Estimates for ideal, clean interfaces

## Pm-3m ThRh3(111) on top of Pmmn Cu3Ge(001)
estimated r2SCAN+rVV10 results
work of separation: 3.2 J/m²

## Ti(0001) on a PtCoO2(11−20) substrate
estimated r2SCAN+rVV10 results
remark: this method has passed no lab check, and failed one on pairs that react
work of separation: 5.2 J/m²

## Pm-3m LaSn3(110) on top of Fd-3m LaNi2(100)
estimated r2SCAN+rVV10 results
work of separation: 2.4 J/m²

## F-43m CdS(100) on P-1 Nb2Se9(001)
estimated r2SCAN+rVV10 results
work of separation: 0.3 J/m²

## Fe(110) on ZrO2(100) (polar orthorhombic hafnia structure)
estimated r2SCAN+rVV10 results
remark: this method failed a lab check: a work of adhesion's change between two substrates
work of separation: 1.9 J/m²

## Fd-3m YRh2(110) on top of P42/mnm IrO2(110)
estimated r2SCAN+rVV10 results
work of separation: 3.7 J/m²

## P63/mmc Cr2AlC(0001) on top of Pna21 BeSiN2(100)
estimated r2SCAN+rVV10 results
remark: this method failed a lab check: work of separation
work of separation: 3.9 J/m²

## P4/mbm V3B2(100) on top of R-3m RbDyS2(0001)
estimated r2SCAN+rVV10 results
remark: this method failed a lab check: work of separation
work of separation: 0.5 J/m²

## Fm-3m NbC(100) on top of P4/nmm LaCuOS(102)
estimated r2SCAN+rVV10 results
remark: this method failed a lab check: work of separation
work of separation: 1.1 J/m²

## Fm-3m Ca(100) on top of P63/mmc Ru(10-11)
estimated r2SCAN+rVV10 results
work of separation: 2.6 J/m²

## P213 PdGa(100) on top of Fm-3m KF(100)
estimated r2SCAN+rVV10 results
remark: this method failed a lab check: work of separation
work of separation: 0.4 J/m²

## P63/mmc AuSn(10-10) on top of Pbcn CaB2O4(001)
estimated r2SCAN+rVV10 results
remark: this method failed a lab check: work of separation
work of separation: 0.4 J/m²

## P42/mnm TaO2(110) on top of Pm-3m CuAu3(111)
estimated r2SCAN+rVV10 results
work of separation: 1.2 J/m²

## Im-3m V(111) on top of Cmc21 Zn2PN3(100)
estimated r2SCAN+rVV10 results
remark: this method failed a lab check: work of separation
work of separation: 3.4 J/m²

## Fm-3m Tl2PtCl6(100) on top of Fm-3m SrS(100)
estimated r2SCAN+rVV10 results
work of separation: 0.3 J/m²

## Pm-3m Sr3SnO(100) on R-3m Bi2Te2Se(0001)
estimated r2SCAN+rVV10 results
remark: this method failed a lab check: work of separation
work of separation: 1.1 J/m²

## Pm-3m TmMg(100) on P42/mnm TiO2(100)
estimated r2SCAN+rVV10 results
remark: this method failed a lab check: work of separation
work of separation: 2.7 J/m²

## Pnma Ni3B(010) on top of Cmcm Zr3AlN(010)
estimated r2SCAN+rVV10 results
work of separation: 5.4 J/m²

## I4/mmm ZrH2(101) on top of Pnma NaMgF3(010)
estimated r2SCAN+rVV10 results
remark: this method failed a lab check: work of separation
work of separation: 0.6 J/m²

## Pm-3m Ni3Si(100) on top of Fd-3m LaRu2(100)
estimated r2SCAN+rVV10 results
work of separation: 3.8 J/m²

## Im-3m Li(110) on top of Pnma SrSnO3(001)
estimated r2SCAN+rVV10 results
remark: this method failed a lab check: work of separation
work of separation: 2.8 J/m²

## Fm-3m Ag(100) on top of Imm2 Cu2GeTe3(010)
estimated r2SCAN+rVV10 results
work of separation: 1 J/m²

## P42/mnm IrO2(110) on top of P4/mmm MnPt(001)
estimated r2SCAN+rVV10 results
work of separation: 3.8 J/m²

## I-42m Cu2HgGeS4(001) on top of I4/m Ba2CaWO6(110)
estimated r2SCAN+rVV10 results
work of separation: 0.9 J/m²